Estimates, from a fitted model

For each compound: ML-estimated band gap energy [eV]; ML-estimated atomic volume [Å³]; ML-estimated formation enthalpy [eV/atom]; ML-estimated Young's modulus [GPa]
Ba3Tb3Nb2VO15 is 3.10 14.67 -3.35 142
CoTa1.46Nb0.54O6 is 2.80 11.38 -2.66 213
EuH6C3O9 is 3.39 10.66 -1.51 35.9
Pnma Ca0.2Sr0.8TaNO2 is 2.25 12.97 -2.61 289
CrMn3Ca2O11 is 1.56 12.13 -2.28 113
Na1.92Ag0.08SrSnS4 is 3.00 24.1 -1.35 42.3
NaYbSe0.6S1.4 is 2.37 22.7 -1.91 68
BaZrV2O8 is 2.95 16.02 -2.97 78
Rb3InP2 is 1.25 35.5 -0.50 24.0
I-42d CdTiP2 is 1.25 21.7 -0.54 64
CsBiS2O8 is 4.07 15.70 -1.67 46.0
LiIn0.18Ga0.82Te2 is 1.92 29.6 -0.70 32.5
Cd0.95Hg0.05S is 2.23 25.1 -0.75 47.7
Cs2SnI0.76Cl5.24 is 3.20 32.9 -1.67 14.1
SmAlCu2Te5 is 0.69 26.9 -0.71 51
Si0.99Ge0.01AsSe is 1.66 24.7 -0.36 34.8
P3_221 RbLi2SbS4 is 2.77 25.2 -1.02 27.8
SnSe1.8S0.2 is 1.24 25.5 -0.44 47.9
CsGaCl3 is 4.48 31.2 -1.78 18.3
Ba2Zn0.04Cd0.16B2S5.2 is 3.41 23.9 -1.42 40.7
Sb9P2ClO18 is 3.62 16.00 -1.69 51
Co2TeS3O6 is 3.12 15.04 -1.11 61
Ba2In2Te5 is 1.37 36.7 -1.14 37.5
TaIn2Se3 is 0.61 25.5 -0.63 41.3